Machine-learning estimates, not calculations

{"compound": "P63/mmc Zr(10-10) on I4/mmm TiAl3(112)", "method": "ML-predicted r²SCAN+rVV10", "W_sep [J/m2]": 3.32}
{"compound": "rhombohedral Zr3O(10-11) deposited on tetragonal Pd4Se(100)", "method": "ML-predicted r²SCAN+rVV10", "W_sep [J/m2]": 4.66}
{"compound": "rhombohedral RbSmS2(10-14) deposited on hexagonal BN(0001)", "method": "ML-predicted r²SCAN+rVV10", "W_sep [J/m2]": 0.26}
{"compound": "Fm-3m Ni(111) on Pbcn FeAl3Si2(110)", "method": "ML-predicted r²SCAN+rVV10", "W_sep [J/m2]": 3.97}
{"compound": "hexagonal NiAs(10-11) deposited on rhombohedral LiPb(10-11)", "method": "ML-predicted r²SCAN+rVV10", "W_sep [J/m2]": 1.81}
{"compound": "tetragonal YB4(100) deposited on orthorhombic PtGe(011)", "method": "ML-predicted r²SCAN+rVV10", "W_sep [J/m2]": 2.34}
{"compound": "Ta3N5(110)–CuPd(110) interface", "method": "ML-predicted r²SCAN+rVV10", "remark": "this method failed its lab check", "W_sep [J/m2]": 1.82}
{"compound": "fcc Pd(100) deposited on rhombohedral CaPdF6(11-20)", "method": "ML-predicted r²SCAN+rVV10", "remark": "this method failed a lab check: work of separation", "W_sep [J/m2]": 1.18}
{"compound": "cubic RuSi(100) deposited on trigonal Pr2O2S(0001)", "method": "ML-predicted r²SCAN+rVV10", "W_sep [J/m2]": 1.55}
{"compound": "B27-TiB(001) deposited on loellingite FeAs2(001)", "method": "ML-predicted r²SCAN+rVV10", "remark": "this method failed a lab check: work of separation", "W_sep [J/m2]": 3.47}
{"compound": "hexagonal WN(0001) deposited on cubic HfO2(111)", "method": "ML-predicted r²SCAN+rVV10", "remark": "this method failed a lab check: work of separation", "W_sep [J/m2]": 2.38}
{"compound": "cubic SrTiO3(100) deposited on tetragonal K2MgH4(001)", "method": "ML-predicted r²SCAN+rVV10", "W_sep [J/m2]": 1.73}
{"compound": "Sn-terminated SrSnO3(010)–Mg(0001) interface", "method": "ML-predicted r²SCAN+rVV10", "remark": "this method failed a lab check: a work of adhesion's change between two substrates", "W_sep [J/m2]": 2.53}
{"compound": "monoclinic Sr2Ru3O10(10-1) deposited on orthorhombic Nb2C(011)", "method": "ML-predicted r²SCAN+rVV10", "W_sep [J/m2]": 4.12}
{"compound": "trigonal La2O3(01-11) deposited on monoclinic In6S7(101)", "method": "ML-predicted r²SCAN+rVV10", "W_sep [J/m2]": 0.82}
{"compound": "P42/mnm TaO2(110) on P-3m1 ZrTe2(0001)", "method": "ML-predicted r²SCAN+rVV10", "W_sep [J/m2]": 0.53}
{"compound": "cubic Mg2Sn(110) deposited on cubic Lu2Ti2O7(110)", "method": "ML-predicted r²SCAN+rVV10", "W_sep [J/m2]": 1.04}
{"compound": "kagome CoSn(20-21) deposited on cementite-type Cr3C(001)", "method": "ML-predicted r²SCAN+rVV10", "W_sep [J/m2]": 4.16}
{"compound": "Pt3Sn(111) on Nb-ended NbB2(0001) (aluminium diboride structure)", "method": "ML-predicted r²SCAN+rVV10", "remark": "this method has passed no lab check, and failed one on pairs that react", "W_sep [J/m2]": 4.93}
{"compound": "Fm-3m Pd(110) on Pnma YCuS2(001)", "method": "ML-predicted r²SCAN+rVV10", "remark": "this method failed a lab check: work of separation", "W_sep [J/m2]": 1.37}
{"compound": "orthorhombic SrSn(001) deposited on MAX-phase V2GaC(0001)", "method": "ML-predicted r²SCAN+rVV10", "W_sep [J/m2]": 2.16}
{"compound": "cubic LaB6(111) deposited on orthorhombic Ag2SO4(001)", "method": "ML-predicted r²SCAN+rVV10", "remark": "this method failed a lab check: work of separation", "W_sep [J/m2]": 1.4}
{"compound": "orthorhombic ZrSi(111) deposited on cubic YSe(100)", "method": "ML-predicted r²SCAN+rVV10", "W_sep [J/m2]": 1.43}
{"compound": "hexagonal TaB2(0001) deposited on orthorhombic Al4CO4(110)", "method": "ML-predicted r²SCAN+rVV10", "remark": "this method failed a lab check: work of separation", "W_sep [J/m2]": 1.38}